compound & symmetry & case & functional & remark & result \\
\hline
LaBiCu2O2Se2 & P4mm & N on Se's site & ML-HSE06 hybrid DFT & further charges may be stable & (1-/0) level relative to the valence band maximum 0.35 eV \\
LaCu2InGe & P4/nmm & (100) surface & ML-r2SCAN meta-GGA & - & specific surface energy 1.24 J m⁻² \\
PZT 50/50 (100) (I4mm) [perovskite (110)] on a gadolinium orthogallate (001) (Pnma) substrate & - & - & ML-r2SCAN+rVV10 with HSE06 band edges & 4f levels left out & valence-band edge of the film above that of the substrate 0.78 eV \\
Cu1 Nd2 O7 Sb1 & #194 & - & ML-r2SCAN+U & - & elastic shear modulus 71 GPa \\
RhAsTe & P213 & - & ML-r2SCAN meta-GGA & without LO-TO splitting & highest phonon wavenumber at q = 0 (without LO–TO splitting) 248 1/cm \\
tetragonal BaPtSn$_3$ & #107 & - & ML-r2SCAN meta-GGA & - & intrinsic resistivity at 300 K 20.1 μΩ-cm \\
zinc diphosphide (001) (P4$_3$2$_1$2) on molybdenum disulfide (0001) (P6$_3$/mmc) & - & - & ML-r2SCAN+rVV10 & this method failed a lab check & work of separation W$_{sep}$ 0.36 J m⁻² \\
junction between β-Al$_{0.5}$In$_{0.25}$Ga$_{1.25}$O$_3$ and β-Al$_{1.25}$In$_{0.5}$Ga$_{0.25}$O$_3$ on a (001) β-Al$_{0.75}$Ga$_{1.25}$O$_3$ substrate & - & - & an ML model of a dielectric-dependent hybrid+SOC & this method failed a lab check & conduction-band edge of the second layer above that of the first layer 0.22 eV \\
rhombohedral AgSbSe$_2$ & #166 & - & ML-r2SCAN meta-GGA & - & predicted band gap 0.04 eV \\
triclinic C$_8$H$_{10}$CoP$_4$O$_6$W$_2$ & #2 & - & ML-r2SCAN+rVV10 and HSE06 & - & optical dielectric constant 3.58 \\
cubic Ca$_6$SnO$_8$ & #225 & H$_{\mathrm{i}}$ center, growth conditions giving the lowest defect formation energy & ML-r2SCAN with HSE06 band edges & further charges may be stable & formation energy with the Fermi level at midgap 0.37 eV \\
orthorhombic ThZr$_5$Si$_2$ & #38 & - & ML-r2SCAN meta-GGA & - & K$_0$ 104 GPa \\
monoclinic TlIO$_5$ & #15 & - & ML-HSE06 hybrid DFT & - & total (electronic + ionic) dielectric constant 12.8 \\
cubic Ca$_2$Ge(100) & - & from the bulk band edges & ML-HSE06 hybrid DFT & - & ionization potential 2.97 eV \\
rhombohedral ScIn$_2$RuO$_6$ & #146 & - & ML-r2SCAN+U & without LO-TO splitting & highest phonon wavenumber at q = 0 (without LO–TO splitting) 645 1/cm \\
triclinic BiTiAsO$_5$(1$\bar{1}$0) & #2 & - & ML-r2SCAN+rVV10 & - & specific surface energy 0.61 J m⁻² \\